Rough figures, taken from calculations and perturbed at random

{"formula": "4H-SiC", "sg": "P6_3mc", "case": "V_C-N_C", "xc": "approximate HSE06", "E_bind for neutral pair from neutral constituents (energy released on pairing) [eV]": 1.58}
{"formula": "monoclinic ZrO2", "sg": "P21/c", "case": "Ca on Zr's site next to La on Zr's site", "xc": "approximate HSE06", "E_bind for Ca_Zr^{-2} + La_Zr^{-1} -> (Ca_Zr–La_Zr)^{-3} (energy released on pairing) [eV]": -0.43}
{"formula": "alpha-Al2O3", "case": "Zr_Al-N_O", "xc": "approximate HSE06", "E_bind for N_O^{-1} + Zr_Al^{-1} -> (N_O–Zr_Al)^{-2} (energy released on pairing) [eV]": -0.73}
{"formula": "Si-I", "case": "Sb_Si-Au_Si", "xc": "approximate HSE06", "E_bind for neutral pair from neutral constituents (energy released on pairing) [eV]": 1.11}
{"formula": "zinc blende ZnS", "case": "V_S-V_S", "xc": "approximate HSE06", "E_bind for V_S^{+2} + V_S^{+2} -> (V_S–V_S)^{+4} (energy released on pairing) [eV]": -2.03}
{"formula": "monoclinic HfO2", "sg": "P2_1/c", "case": "Cu_i-S_O", "xc": "approximate HSE06", "remark": "S_O–Cu_i(+6) may not be converged; a level of S_O–Cu_i may be missing", "E_bind for S_O^{+4} + Cu_i^{+2} -> (S_O–Cu_i)^{+6} (energy released on pairing) [eV]": -1.52}
{"formula": "wurtzite AlN", "case": "B_Al-B_Al", "xc": "approximate HSE06", "E_bind for Fermi energy at the valence band edge (energy released on pairing) [eV]": 0.19}